Predictions of a model fitted to DFT (not first-principles results)

amorphous AlN on top of Si
functional: ML-r2SCAN with hybrid band edges
remark: a learned potential made the glass; this method failed a lab check
conduction-band offset ΔEc (AlN relative to Si): 0.88 eV